Surrogate-model predictions

The 1NN complex of the Fe_i defect with substitutional Na on the Hf site in Hf0.5Zr0.5O2 in hafnia's polar orthorhombic form, with Hf and Zr in alternate (001) planes was studied in ML-estimated HSE06, where its binding energy (positive if they attract) (Na_Hf(-3) + Fe_i(+3) → Na_Hf–Fe_i(0)) equals 2.62 eV.
Within ML-predicted HSE06, a Ge atom occupying a Si site paired with interstitial Mn in β-Si3N4 (remark: shallow levels aren't counted) is found to have a CBM-referenced depth of ε(-2/-3) of 0.01 eV.
Within ML-r2SCAN, Ti(i) in charge state +4 in ZnO (P63mc) (wurtzite) is found to have an energy barrier for diffusion (excluding formation) of 1.4 eV.
Within estimated HSE06, I on O's site next to N on O's site in baddeleyite-type HfO2 is found to have a binding energy of the +4 complex of 1 eV.
Within ML-predicted HSE06, La substituting for Al paired with an extra, interstitial N atom in 2H-AlN is found to have a neutral binding energy of 0.46 eV.
The Mn_In-H_i complex in bixbyite In2O3 was studied in surrogate HSE06, where its fixed-charge binding energy (q = +2) equals -0.27 eV.
Within surrogate r2SCAN, La migration by the vacancy mechanism in BN (F-43m) (zinc-blende, on B's site, paired with a vacancy of B, charge -3) is found to have an energy barrier for diffusion (excluding formation) of 3.91 eV.
Within surrogate HSE06, the H interstitial and the C-on-Ga substitution on neighbouring sites in β-Ga2O3 (remark: shallow levels aren't counted) is found to have a transition level above valence band (+2/0) of 3.67 eV.
N on C's site next to interstitial Ni in diamond was studied in estimated HSE06, where its neutral complex dissociation energy equals 2.05 eV.
Within ML-predicted HSE06, the -1 state of interstitial As in Cu2O (cuprite) is found to have a migration barrier of 0.63 eV.
Within ML-estimated r2SCAN, As(i)^+1 in ZrO2 (tetragonal) is found to have a hopping barrier for long-range diffusion of 1.38 eV.
Within estimated hybrid DFT (HSE06), interstitial N next to interstitial vanadium (V, which isn't a vacancy) in diamond cubic Si (Fd-3m) is found to have a binding energy (> 0 is attractive) for Fermi level at the valence band maximum of 1.2 eV.
Within ML-predicted HSE06, Fe in place of one La atom paired with Zr replacing a La atom in A-La2O3 (remark: shallow levels aren't counted) is found to have a location of ε(+2/+1) above the valence band edge of 0.92 eV.
C_int [-2] in SiO2 (α-quartz) was studied in ML-predicted r2SCAN, where its migration barrier equals 2.07 eV.
Within ML-predicted HSE06, La at a site normally held by Ti directly beside a single Cr interstitial in anatase TiO2 (remark: shallow levels aren't counted) is found to have a thermodynamic charge transition level (+2/+1) from the valence band of 2.21 eV.
Substitutional Ga on the C sublattice diffusing with a C vacancy in rock-salt TiC was studied in ML-estimated r2SCAN, where its migration barrier equals 4.64 eV.
Interstitial Cu atoms [0] in Al2O3 (R-3c) (corundum) was studied in ML-estimated r2SCAN, where its migration energy equals 1.45 eV.
Within surrogate HSE06, a nearest-neighbor pair of a Si_Al substitution and a Fe_Al substitution in zinc-blende AlAs (remark: shallow levels aren't counted) is found to have a E(+1/0) − E_VBM of 0.65 eV.
Within estimated HSE06, the +3 state of Br_int in Ge (Fd-3m) (diamond-cubic) is found to have a migration barrier of 1.85 eV.
Ag on B's site next to a vacancy of As in zinc-blende BAs was studied in surrogate HSE06 (remark: shallow levels aren't counted), where its thermodynamic +1/0 level above the valence band equals 0.42 eV.
Within estimated HSE06, the F_i-Si_i complex in 4H-SiC (P63mc) is found to have a binding energy at E_F = the conduction band's bottom of 0.54 eV.
Within surrogate r2SCAN, interstitial F atoms in the +1 charge state in GaAs (F-43m) (zinc-blende) is found to have a migration enthalpy of 1.28 eV.
Within ML-HSE06, Al on Hf's site next to interstitial Hf in hafnon (HfSiO4) is found to have a binding energy evaluated at mid-gap of 3.2 eV.
Within ML-HSE06, a single C interstitial adjacent to the Zn_Ga substitutional defect in wurtzite GaN (P63mc) is found to have a binding energy (positive if they attract) (Zn_Ga(-1) + C_i(0) → Zn_Ga–C_i(-1)) of 0.51 eV.
Within estimated r2SCAN, interstitially diffusing C [-2] in MgO (Fm-3m) (rock-salt) is found to have a migration energy of 2.09 eV.
P_Ta–V_Ta pair in TaN (P-6m2) (WC-type) was studied in ML-estimated r2SCAN, where its migration energy equals 3.61 eV.
Within ML-estimated HSE06, La replacing a Mo atom next to an extra, interstitial H atom in bulk 2H-MoS2 is found to have a Fermi-level-dependent binding energy at mid-gap of 0.89 eV.
Within ML-HSE06, Si on Sn's site next to a vacancy of O in rutile SnO2 (P42/mnm) is found to have a pair binding energy at total charge +2 of 0.85 eV.
Within estimated HSE06, the 1NN complex of an interstitial Li atom with the Li interstitial in cubic Sc2O3 (remark: shallow levels aren't counted) is found to have a ε(+2/0) referenced to the valence band edge of 5 eV.
Within surrogate HSE06, Sb on Ga's site next to interstitial Cl in zinc-blende GaP (remark: shallow levels aren't counted) is found to have a +3/+1 thermodynamic level (from VBM) of 0.3 eV.
Within estimated HSE06, the P_N-C_i complex in Si2N2O (Cmc21) (remark: shallow levels aren't counted) is found to have an energy of the +2/+1 transition above the valence band top of 1.41 eV.
Within ML-estimated HSE06, F in place of one P atom paired with a vacant P site in zinc-blende InP (remark: shallow levels aren't counted) is found to have a transition level above valence band (+1/0) of 1.11 eV.